Crystal & Space group & System & Functional & Remark & Result \\
\hline
CrSrP$_2$O$_7$ & C2/m & - & ML-HSE & - & estimated E$_{gap}$ 4.23 eV \\
SnZnBi$_2$O$_6$ & P2$_1$/c & - & ML-r²SCAN & - & m$_h$* 2.28 mₑ \\
amorphous Ti27As9Se38Te26 & - & - & ML-r2SCAN with HSE06's shift & a learned potential made the glass; this method failed a lab check & estimated Tauc band gap 1.26 eV \\
amorphous GeSbSe (atomic ratio Ge:Sb:Se = 13:10:77) & - & - & ML-r2SCAN+rVV10 & a learned potential made the glass & elastic modulus 14.4 GPa \\
Bi$_3$AgO$_6$ & R$\bar{3}$ & - & ML-HSE & - & estimated E$_{gap}$ 0.87 eV \\
SiO$_2$/HfO$_2$ (amorphous, oxide dipole layer with Ca/Th = 75/25) & - & - & ML-r²SCAN & a learned potential made the glass; this method failed a lab check; the HfO2 is largely crystalline & shift in threshold voltage -0.771 V \\
amorphous Y–Sc–Mg–O (19.2 at.% Y, 13.4 at.% Sc, 9.2 at.% Mg and 58.2 at.% O) & - & - & ML-r²SCAN & a learned potential made the glass & energy of formation -3.38 eV atom⁻¹ \\
amorphous Zr–Hf–La–O (19.9 at.% Zr, 11.5 at.% Hf, 2.4 at.% La and 66.3 at.% O) & - & - & ML-r2SCAN+rVV10 & a learned potential made the glass & material density 6.90 g/cm3 \\
Zn$_{0.875}$Mg$_{0.125}$S$_{0.6875}$Se$_{0.25}$Te$_{0.0625}$/GaAs heterojunction on a (001) GaAs substrate & - & - & ML-HSE06+SOC & this method failed a lab check & CBM of GaAs relative to Zn$_{0.875}$Mg$_{0.125}$S$_{0.6875}$Se$_{0.25}$Te$_{0.0625}$ -0.17 eV \\
Pm-3m MgAg(100) on P42/mnm ZnF2(110) & - & - & ML-r2SCAN+rVV10 with HSE06 band edges & this method failed a lab check & n-type Schottky barrier 0.65 eV \\
K3SbSe4 & Pmn21 & (010) surface & ML-r2SCAN+rVV10 & - & E$_{vac}$ − E$_{VBM}$ 4.42 eV \\
amorphous SiTeSe (atomic ratio Si:Te:Se = 25:70:5) & - & - & ML-r2SCAN+rVV10 & a learned potential made the glass & formation energy E$_f$ 0.01 eV atom⁻¹ \\
Zr$_3$Au–Si(111) interface, with Sr segregated at the interface & - & - & ML-r2SCAN with HSE06 band edges & this method failed a lab check & n-type Schottky barrier 0.30 eV \\
La$_6$Sr$_6$Ge$_5$ & P$\bar{6}$ & - & ML-r²SCAN & - & bare plasma frequency ω$_{pl}$ 1.03 eV \\
Fm-3m YH2(111) on I-42d SiO2(100) & - & - & ML-r2SCAN+rVV10 with HSE06 band edges & this method failed a lab check & n-type Schottky barrier 2.35 eV \\
Pm$\bar{3}$m ScRh$_3$(111) on I$\bar{4}$2d AgAlTe$_2$(110) & - & - & ML-r2SCAN+rVV10 with HSE06 band edges & this method failed a lab check & n-type Schottky barrier 0.90 eV \\